{"compound": "tetragonal WSi2(001)/tetragonal ZnIn2Te4(100) contact, coincidence cell 3", "method": "ML-r2SCAN+rVV10 with HSE06 band edges", "remark": "this method failed a lab check", "barrier height Φ_Bn [eV]": 0.86}
{"compound": "Fm-3m Al(100) on Cmcm TlI(010)", "method": "ML-r2SCAN+rVV10 with HSE06 band edges", "remark": "this method failed a lab check", "barrier height Φ_Bn [eV]": 0.98}
{"compound": "cubic K(110)/trigonal La2O3(01-11) contact", "method": "ML-r2SCAN+rVV10 with HSE06 band edges", "remark": "this method failed a lab check", "barrier height Φ_Bn [eV]": 1.02}
{"compound": "P-3m1 PtSe2(0001) on Pm-3m SrTiO3(100)", "method": "ML-r2SCAN+rVV10 with HSE06 band edges", "remark": "this method failed a lab check", "barrier height Φ_Bn [eV]": 1.42}